formula, space group, case, method, remark, result
β-Ga2O3/β-AlGaO3 on β-AlIn0.25Ga0.75O3(010), -, -, an ML model of a dielectric-dependent hybrid with spin–orbit coupling, this method failed a lab check, valence band offset ΔEv (positive if lower in the second layer) 0.0 eV
C-terminated W2C(110) with a Fe(110) overlayer, -, -, ML-r2SCAN+rVV10, this method failed a lab check, work of separation W_sep 3.9 J m⁻²
hexagonal Gd3AgSnS7, P6_3, -, ML-r2SCAN meta-GGA, -, low-frequency dielectric constant 16
orthorhombic K2Co3Se4, Fmmm, -, "ML-r2SCAN, averaged at 300 K, over all directions", -, direction-averaged hole mass 4 m₀
Hf2Ga3 on ZnO(10-10), -, -, ML-r2SCAN meta-GGA, -, interface energy per unit area -1.2 J m⁻²
hexagonal BaAuV, P6_3/mmc, -, ML-HSE06 hybrid DFT, -, predicted bandgap 0.0 eV
"a-SiO2/(Be,Tl)Ox/a-HfO2 (Be:Tl = 50:50 in the interlayer)", -, -, ML-r2SCAN meta-GGA, a learned potential made the glass; this method failed a lab check; the HfO2 is largely crystalline, ΔVt -0.72 V
triclinic SbAsO4, P-1, "C_Sb, in the growth regime where the defect forms most readily", ML-r2SCAN with HSE06 band edges, further charges may be stable, midgap formation energy 2.6 eV